Estimates, from a fitted model

# ML-estimated shear modulus [gigapascals]; ML-estimated melting point [kelvins]
MnNb0.9V0.1Ge | 90 1800
Al0.08Si0.92H0.019O1.984 | 47 1500
Na3Ca3GaAs4 | 23 1300
Ca7Se9O25 | 26 1100
Pd0.78Ni0.22 | 58 1600
Ti3SiSn2 | 67 1700
HoFe2Zn20 | 49 1000
CeMn11Hf | 68 1500
rhodium bromide | 13 730
HoC6N9 | 16 820
GdSb2IO4 | 35 1300
Si2Pt | 70 1400
Hg0.5Zn0.5Te | 18 1100
Ti3Al0.99Rh0.11C1.8 (No. 194) | 120 2400
SrCaP2 | 29 1600
Nb0.9Mn0.1 (No. 225) | 43 2200